Estimates, from a fitted model

For each compound: ML-estimated formation enthalpy [eV/atom]; ML-estimated polycrystalline Young's modulus [GPa]; ML-estimated linear expansion coefficient [10⁻⁶/K]; ML-estimated volume modulus [GPa]; ML-estimated highest Γ-point phonon frequency [cm^-1]
Al0.71V1.29Fe2 intermetallic | -0.27 260 9.8 190 390
TiCr intermetallic (Cmcm, #63) | -0.03 140 8.8 137 270
In3Co2 | -0.03 140 14.6 112 240
CuI2 (copper iodide) | -0.23 23 23.0 17.6 180
BaZn2 intermetallic | -0.21 28 20.7 30.1 170
Mn2Ge2Os (I4/mmm) | -0.14 170 12.4 137 320
N6K4O2 | -0.61 24 36.7 20.0 1800
Eu3Te4 (I-43d) | -1.73 51 16.2 44.2 140
Cs4TbO5 (cesium terbium oxide) | -2.02 33 22.4 35.9 670
KSrBr3 | -2.31 22 34.1 18.3 180
Cs2NaPrCl6 | -2.49 27 33.4 20.3 260
Sn2Bi2Se5 (tin bismuth selenide) | -0.41 52 16.1 44.2 180
BiSeCl | -0.67 32 20.4 30.0 230
HfCl5 (hafnium chloride) | -1.89 17 26.7 11.3 410
K2CuCl4 (potassium copper chloride) | -1.65 20 33.4 18.2 320
PtI3 (platinum iodide) | -0.22 25 31.6 18.6 180
Nb5In3 intermetallic | -0.07 160 9.5 140 260
Sr5N2Cl4 | -2.04 63 17.4 44.6 400
BiSCl0.64I0.36 (Pnma, #62) | -0.59 34 20.9 28.0 310
Cs4Tl4Zn3Pd2Cl22 | -1.35 20 28.5 15.9 370
LaPb | -0.74 66 14.2 52 110
Zr2N2O | -2.43 260 6.9 209 720
Sc4RhCl4 (scandium rhodium chloride) | -1.78 66 16.9 52 360
BiP (bismuth phosphide) | -0.02 59 12.0 43.8 280
Pd2C (palladium carbide) | 0.10 120 13.0 172 740
SrNd2O4 (strontium neodymium oxide) | -3.53 140 12.0 108 560
Mo(ClO)2 (Cc) | -1.49 29 24.0 18.6 990
K2TiBr6 (potassium titanium bromide) | -1.70 19 36.1 14.8 270
Cu3S2 (copper sulfide) | -0.27 72 16.4 89 340
K2Er2Fe2Se5O18 | -1.81 67 14.3 51 870
AsF3 | -2.19 17 36.2 9.1 690
BrK10N3 | -0.33 18 36.4 15.8 360